Within ML-r2SCAN, WSr$_{2}$P$_{3}$ in Cc (at 300 K) is found to have a polycrystalline lattice thermal conductivity (100 nm grain size) of 1.50 W m⁻¹ K⁻¹.
Bi$_{2}$Sr$_{9}$Te$_{6}$ in P-3m1 (at 300 K) was studied in ML-r2SCAN+rVV10, where its polycrystalline lattice thermal conductivity (100 nm grain size) equals 1.32 W m⁻¹ K⁻¹.
Within ML-r2SCAN+rVV10, La$_{2}$CaTe$_{4}$ in P2/m (at 300 K) is found to have a polycrystalline lattice thermal conductivity (100 nm grain size) of 2.04 W m⁻¹ K⁻¹.
ZnMgSrF$_{6}$ in P-31c (at 300 K) was studied in ML-r2SCAN, where its polycrystalline lattice thermal conductivity (100 nm grain size) equals 2.69 W m⁻¹ K⁻¹.
Within ML-r2SCAN, SnN$_{2}$O$_{4}$ in P2$_{1}$/c (at 300 K) is found to have a polycrystalline lattice thermal conductivity (100 nm grain size) of 0.86 W m⁻¹ K⁻¹.
ZnNa$_{4}$P$_{2}$ in Pnma (at 300 K) was studied in ML-r2SCAN+rVV10, where its polycrystalline lattice thermal conductivity (100 nm grain size) equals 1.19 W m⁻¹ K⁻¹.
Within ML-r2SCAN+U, La$_{2}$CoS$_{2}$O$_{14}$Te$_{2}$ in R3 (at 300 K) is found to have a polycrystalline lattice thermal conductivity (100 nm grain size) of 0.82 W m⁻¹ K⁻¹.
SnNpSe$_{3}$ in P2$_{1}$/m (at 300 K) was studied in ML-r2SCAN+rVV10, where its polycrystalline lattice thermal conductivity (100 nm grain size) equals 1.09 W m⁻¹ K⁻¹.